Estimates for ideal, clean interfaces

Formula	Method	Ideal work of separation [J/m²]
I4/mcm Ta2Ni(101) on I4/mmm In(110)	ML-r2SCAN+rVV10	3.32
spinel magnesium orthogermanate (110)/spinel zinc chromite (110) interface	ML-r2SCAN+rVV10	4.18